Estimated by a model fitted to DFT

Formula & Space group & System & Functional & Remark & Result \\
\hline
litharge-type SnO & - & Ga occupying one Sn site directly beside the Zr-on-Sn substitution & surrogate HSE06 & - & binding energy when E_F lies at mid-gap 0.05 eV \\
WSe2 & - & interstitially diffusing Si in charge state +2, bulk 2H & estimated r2SCAN & - & kinetic barrier to long-range diffusion 1.27 eV \\
zinc-blende ZnTe & - & Be_Zn-Y_Zn complex & ML-HSE06 & - & binding energy with the Fermi level at the conduction band's bottom 0.2 eV \\
alpha-Al2O3 & R-3c & Zn_Al substitution beside a Ca atom occupying an Al site & ML-HSE06 & shallow levels aren't counted & transition level above valence band (+2/+1) 0.27 eV \\